Estimated by a model fitted to DFT

a Fm-3m Co2FeSi (110)/Pnma Sb2Se3 (101) stack was studied in ML-estimated r²SCAN+rVV10 (remark: this method failed a lab check: work of separation), where its work of separation per unit area equals 1.77 J/m².
a Fm-3m Pt (100)/Pnma Nb2C (100) stack was studied in ML-estimated r²SCAN+rVV10, where its work of separation per unit area equals 4.92 J/m².